Machine-learning estimates, not calculations

1. NbAs2 (001) [C2/m] deposited on Hf2S (0001) [P63/mmc]: ML-predicted r2SCAN+rVV10 work of separation 4.03 J m⁻²
2. TaN (100) [Fm-3m] deposited on Bi2Te3 (0001) [R-3m]: ML-predicted r2SCAN+rVV10 (remark: this method failed a lab check: work of separation) work of separation 0.94 J m⁻²
3. Pd4S (001) [P-421c] deposited on TaN (100) [Fm-3m]: ML-predicted r2SCAN+rVV10 work of separation 2.95 J m⁻²
4. MgTe2 (100) [Pa-3] deposited on Sr4As2O (001) [I4/mmm]: ML-predicted r2SCAN+rVV10 work of separation 1.4 J m⁻²